| compound | space group | theory | luminous transmittance of a 10 nm thick film [%] |
|---|---|---|---|
| BaGaGe | P63/mmc | ML-r2SCAN | 30 |